Estimates, from a fitted model

For each compound: ML-estimated melting temperature [kelvin]; ML-estimated Debye characteristic temperature [K]; ML-estimated enthalpy of formation ΔH_f [eV atom⁻¹]
lead cadmium fluoride Pb<sub>0.7</sub>Cd<sub>0.3</sub>F<sub>2</sub>, 1000, 231, -2.35
GeN<sub>3</sub>, 820, 511, 0.36
Sn<sub>2</sub>SbO<sub>2</sub>Br<sub>3</sub> (space group Cmcm), 680, 166, -1.12
SiPOs, 1800, 464, -0.52
LaTbO3, 2500, 399, -3.81
Sm2Ni3Ge5, 1400, 336, -0.69
silver sulfide Ag<sub>2</sub>S<sub>5</sub>, 660, 198, -0.04
S5F14, 190, 170, -1.57